Output of a DFT surrogate for real and hypothetical materials (not calculations).

compound & symmetry & theory & electron band mass [m0] \\
\hline
Ca3TeS2 & P-3m1 & ML-r²SCAN+rVV10 & 0.41 \\